Machine-learning estimates for real and hypothetical materials (not calculations)

## SrTiZn6 in P4/mmm, tetragonal
ML-r2SCAN results
L* (CIELAB colour): 79

## IrSi2Sm in Immm, orthorhombic
ML-r2SCAN results
L* (CIELAB colour): 71

## Mn2PrRuZn23 in P42/mnm, tetragonal
ML-r2SCAN results
L* (CIELAB colour): 83

## Ag3MgSe6Y2 in C2/m, monoclinic
ML-r2SCAN results
L* (CIELAB colour): 52

## Ge2LaTa2 in R-3m, rhombohedral
ML-r2SCAN results
L* (CIELAB colour): 75

## EuS6Ta2 in P-1, triclinic
ML-r2SCAN results
L* (CIELAB colour): 61

## Ag3In23Y3Zn2 in C2/c, monoclinic
ML-r2SCAN results
L* (CIELAB colour): 91

## AuCa2MnP in I4/mmm, tetragonal
ML-r2SCAN results
L* (CIELAB colour): 66

## ScTi4Zn5 in P4/mmm
ML-r2SCAN results
L* (CIELAB colour): 78

## CaSb4Te5 in I4/m
ML-r²SCAN+rVV10 results
L* (CIELAB colour): 88

## Al2Bi3Ca in P6/mmm, hexagonal
ML-r2SCAN results
L* (CIELAB colour): 81

## Cu7LaMgO9 in P3121, trigonal
ML-r2SCAN results
L* (CIELAB colour): 49

## CLa6S2Se3 in C2/m, monoclinic
ML-r²SCAN+rVV10 results
L* (CIELAB colour): 47

## Fe5InNb4 in P4/mmm, tetragonal
ML-r2SCAN results
L* (CIELAB colour): 79

## Ba3CuPt8 in R3m, rhombohedral
ML-r2SCAN results
L* (CIELAB colour): 78

## C2Cr3S2Y in P3m1, trigonal
ML-r2SCAN results
L* (CIELAB colour): 70

## NpTe4V in P-3m1, trigonal
ML-r²SCAN+rVV10 results
L* (CIELAB colour): 65

## Bi3CdLa8Te4 in R-3m, rhombohedral
ML-r²SCAN+rVV10 results
L* (CIELAB colour): 62

## BaSr3In3 in P31m
ML-r2SCAN results
L* (CIELAB colour): 78

## AlCuIrSc2 in C2/c, monoclinic
ML-r2SCAN results
L* (CIELAB colour): 77

## Mg26Al4Ga21Sn6 in C2/m
ML-r2SCAN results
L* (CIELAB colour): 91

## AgSi3 in P63/mmc, hexagonal
ML-r2SCAN results
L* (CIELAB colour): 78

## BaNiPdZn5 in Imm2, orthorhombic
ML-r2SCAN results
L* (CIELAB colour): 84

## Ba3Ga4Mg2 in C2/m, monoclinic
ML-r2SCAN results
L* (CIELAB colour): 75